These calculated values have been blurred a little, so none is exact

According to approximate HSE06, the 1NN complex of S on the O sublattice with the S_O substitutional defect in monoclinic HfO2 (remark: a level of S_O–S_O may be missing) has a binding energy (positive if they attract) (S_O(0) + S_O(+2) → S_O–S_O(+2)) of 0.92 eV.